Machine-learning estimates, not calculations

Sb on Sr's site next to interstitial Ni in tetragonal SrTiO3 in I4/mcm was studied in ML-predicted HSE06 (remark: shallow levels aren't counted), where its transition level ε(2+/+) measured from the VBM equals 2.82 eV. Sn on Zn's site next to Zn on S's site in zinc-blende ZnS in F-43m was studied in estimated HSE06 (remark: shallow levels aren't counted), where its donor ionization energy (+/0) equals 1.57 eV. Mnᵢ–C_O in rhombohedral lanthanum aluminate in R3̄c was studied in estimated HSE06, where its binding energy of the complex (isolated defects minus complex) for (C_O–Mnᵢ) (q = -2) formed from C_O (q = -2) + Mnᵢ (q = 0) equals 0.68 eV. Within ML-r2SCAN, P hopping between interstitial positions in zinc-blende ZnTe (1+ charge state) is found to have a migration barrier of 0.53 eV. Sc_Ga–Ca_Ga in β-gallium oxide in C2/m was studied in ML-estimated HSE06 (remark: shallow levels aren't counted), where its donor ionization energy (+/0) equals 3.68 eV. Ga on C's site next to interstitial N in 4H-SiC in P63mc was studied in surrogate HSE06, where its binding energy of the complex (isolated defects minus complex) for (Ga_C–Nᵢ) (q = -1) formed from Ga_C (q = -1) + Nᵢ (q = 0) equals 0.07 eV. Pd hopping between interstitial positions in tetragonal zirconia (neutral charge state) was studied in ML-predicted r2SCAN, where its migration barrier equals 1.08 eV. Within ML-estimated HSE06, Ru migration by the interstitial mechanism in BN in P63/mmc (hexagonal, charge 0) is found to have a migration barrier of 0.3 eV. Within ML-estimated HSE06, Bi_C–As_C in carbon (C) in Fd3̄m is found to have a binding energy of the complex (isolated defects minus complex) for (As_C–Bi_C) (q = 0) formed from As_C (q = +1) + Bi_C (q = -1) of 0.55 eV. Within ML-estimated HSE06, Sc_Si–Hf_Si in zircon-type ZrSiO₄ is found to have a binding energy of the complex (isolated defects minus complex) for (Hf_Si–Sc_Si) (q = +2) formed from Hf_Si (q = +1) + Sc_Si (q = +1) of 0.13 eV. Hf_Ga–Ge_Ga in alpha-gallium nitride was studied in ML-estimated HSE06 (remark: shallow levels aren't counted), where its transition level ε(2+/0) measured from the VBM equals 3.19 eV. Hf hopping between interstitial positions in zinc-blende gallium arsenide (neutral charge state) was studied in estimated HSE06, where its migration barrier equals 1.72 eV.